Q: What does ML-r²SCAN give for the (311) surface plane of CaPt₂ [No. 227]?
A: The surface energy is 1.4 J/m2.